Surrogate-model predictions

At the ML-r²SCAN+rVV10 level, a film of B2 thorium monotelluride (111) on tetragonal barium titanate (100) (remark: this method failed a lab check: work of separation) shows a work of separation of 2.68 J/m².

According to ML-r²SCAN+rVV10, a film of cubic MgPd(100) on trirutile magnesium antimonate (100) (remark: this method failed a lab check: work of separation) has a work of separation of 2.6 J/m².

At the ML-r²SCAN+rVV10 level, a film of α-Tl(10-11) on cubic lanthanum antimonide (100) shows a work of separation of 0.85 J/m².

According to ML-r²SCAN+rVV10, a film of face-centered cubic palladium(110) on cubic gallium arsenide (111)A (remark: this method failed a lab check: work of separation) has a work of separation of 3.06 J/m².

At the ML-r²SCAN+rVV10 level, a film of hexagonal aluminum diboride (0001) on monoclinic scandium tantalate (110) (remark: this method failed a lab check: work of separation) shows a work of separation of 1.03 J/m².

At the ML-r²SCAN+rVV10 level, a film of face-centered cubic aluminum(111) on tetragonal ditantalum silicide (101) shows a work of separation of 3.45 J/m².

According to ML-r²SCAN+rVV10, Fm-3m Ir(100) on P63/mmc ZrNi3(0001) has a work of separation of 5.37 J/m².

At the ML-r²SCAN+rVV10 level, C2/m Pt3Si(11-1) on Pnma TlAgTe(001) (remark: this method failed a lab check: work of separation) shows a work of separation of 1.68 J/m².

At the ML-r²SCAN+rVV10 level, P-6m2 ZrTe(10-11) on Fd-3m ScNi2(110) shows a work of separation of 3.1 J/m².

At the ML-r²SCAN+rVV10 level, a film of cubic ruthenium aluminide (110) on half-Heusler niobium iron antimonide (110) (remark: this method failed a lab check: work of separation) shows a work of separation of 4.47 J/m².

At the ML-r²SCAN+rVV10 level, a film of rhombohedral PdCoO2(01-12) on orthorhombic Sr2PdO3(001) (remark: this method failed a lab check: work of separation) shows a work of separation of 0.82 J/m².

At the ML-r²SCAN+rVV10 level, CuZn(110) on ZrO2(100) (polar orthorhombic hafnia structure) (remark: this method failed a lab check: a work of adhesion's change between two substrates) shows a work of separation of 0.96 J/m².

At the ML-r²SCAN+rVV10 level, a film of orthorhombic Ca2Ga2O5(110) on B1 potassium fluoride (100) shows a work of separation of 0.53 J/m².

At the ML-r²SCAN+rVV10 level, a film of tetragonal magnesium hydride (100) on cubic sodium fluoride (100) shows a work of separation of 0.22 J/m².

At the ML-r²SCAN+rVV10 level, a film of cubic Pd16S7(110) on tetragonal RbAgO(101) (remark: this method failed a lab check: work of separation) shows a work of separation of 0.69 J/m².

According to ML-r²SCAN+rVV10, a film of body-centered cubic tungsten(110) on cubic trivanadium silicide (100) has a work of separation of 5.23 J/m².

At the ML-r²SCAN+rVV10 level, a film of monoclinic Nb2Se(100) on CsCl-type TbMg(110) shows a work of separation of 2 J/m².

According to ML-r²SCAN+rVV10, a film of rhombohedral KPrO2(0001) on trigonal SrMg2N2(0001) has a work of separation of 0.45 J/m².

According to ML-r²SCAN+rVV10, a film of orthorhombic niobium monoboride (111) on hexagonal Zr3Al3C5(0001) has a work of separation of 3.31 J/m².

At the ML-r²SCAN+rVV10 level, a film of monoclinic Nb2Se(100) on MAX-phase Ti2GaN(0001) shows a work of separation of 3.21 J/m².

At the ML-r²SCAN+rVV10 level, a film of cubic LaZn(111) on face-centered cubic palladium(100) shows a work of separation of 3.9 J/m².

At the ML-r²SCAN+rVV10 level, Pnma HfSi(001) on I4/mmm HfH2(101) shows a work of separation of 2.23 J/m².

According to ML-r²SCAN+rVV10, a film of cubic MgAu(110) on cubic lanthanum monotelluride (100) has a work of separation of 1.26 J/m².

At the ML-r²SCAN+rVV10 level, a film of tetragonal MnIr(110) on tetragonal BaNb7O9(001) shows a work of separation of 1.82 J/m².